Learned estimates of DFT results for possibly hypothetical materials (not simulated directly)

ML-HSE06 + spin-orbit coupling predicts that an In₀.₁₂₅Al₀.₁₂₅Ga₀.₇₅N/AlGaN (Al fraction 0.875) heterostructure grown on GaN(0001) (remark: this method failed a lab check) has a conduction band discontinuity ΔEc (positive if higher in the second layer) of 1.3 eV.

ML-HSE06 + spin-orbit coupling predicts that an Al₀.₃₇₅Ga₀.₆₂₅As₀.₇₅P₀.₂₅/GaAs heterostructure grown on GaAs(001) (remark: this method failed a lab check) has a conduction band discontinuity ΔEc (positive if higher in the second layer) of -0.3 eV.

ML-HSE06 + spin-orbit coupling predicts that a HgCdS (Hg fraction 0.4375)/In₀.₃₇₅Al₀.₃₇₅Ga₀.₂₅As heterostructure grown on InP₀.₈₁₂₅Sb₀.₁₈₇₅(001) (remark: this method failed a lab check) has a conduction band discontinuity ΔEc (positive if higher in the second layer) of 0.6 eV.

ML-HSE06 + spin-orbit coupling predicts that a Hg₀.₅₆₂₅Zn₀.₃₇₅Mg₀.₀₆₂₅S₀.₆₂₅Se₀.₁₂₅Te₀.₂₅/In₀.₄₃₇₅Ga₀.₅₆₂₅P₀.₅Sb₀.₅ heterostructure grown on InP(110) (remark: this method failed a lab check) has a conduction band discontinuity ΔEc (positive if higher in the second layer) of 0.7 eV.